ML-r2SCAN+rVV10 gives the thallium silver copper bromide Tl2AgCuBr4 (I-42m) a conduction-band effective mass of 0.49 m_0.
ML-r2SCAN+D3 predicts that amorphous Ge31Si11Se26Te32 (remark: a learned potential made the glass) has an E_form of -0.07 eV atom⁻¹.
ML-DD-RSH-CAM gives a Li-on-Cd substitution (LiCd) in ordered Cd0.2Zn0.8Te0.8Se0.2 (Imm2) (remark: further charges may be stable) a charge-state transition level (0/−) referenced to the VBM of 0.04 eV.
ML-r2SCAN with HSE06 band edges predicts that the P vacancy (VP) in protactinium iron phosphide PaFe4P12 (Im-3) (remark: further charges may be stable) has a charge-state transition level (0/−) referenced to the VBM of 0.53 eV.
ML-r²SCAN predicts that PbUTe2O8 (P21/c) has a static dielectric constant ε_0 of 19.0.
ML-r²SCAN predicts that the sodium aluminum hydride NaAlH4 (P42/nmc) has an electronic dielectric constant of 3.00.
ML-r²SCAN gives intermetallic NaCu4Zn8 (I4/mmm) a ΔE_f of -0.07 eV atom⁻¹.
an ML model of a dielectric-dependent hybrid+SOC gives PbHfO3/La0.5Y0.5Al0.75Lu0.25O3 on LaScO3(001) (remark: this method failed a lab check) a valence band offset of PbHfO3 with respect to La0.5Y0.5Al0.75Lu0.25O3 of 0.62 eV.
ML-r²SCAN predicts that Ba8Sc3Sb5O24 (110) (Pm-3m) has an ionization energy of 5.08 eV.
ML-r²SCAN predicts that a dilute Sb solute in Pd (Fm-3m) has a heat of solution ΔH_sol from the pure element of -1.73 eV.
ML-r2SCAN+rVV10 gives amorphous B48Si39Y13 oxide (remark: a learned potential made the glass) a mass density ρ_m of 2.56 g/cm3.
ML-r2SCAN with HSE06 band edges gives Ge vacancy in Ge3N4 (Fd-3m) (remark: further charges may be stable) a charge-state transition level (+/0) referenced to the VBM of 1.44 eV.
ML-r²SCAN gives Hf2ZrTiWC5 (P63mc) a bulk modulus B of 271 GPa.
ML-r²SCAN gives the iron aluminum nitride Fe2AlN3 (P3m1) a bulk modulus B of 191 GPa.
ML-r²SCAN gives amorphous Si62Al30P8 oxide (remark: a learned potential made the glass) a static relative permittivity ε_r of 4.53.
ML-r²SCAN predicts that the (001) surface of terbium gold aluminum germanide Tb2AuAl4Ge2 (I4/mmm) has a surface energy σ of 1.00 J m-2.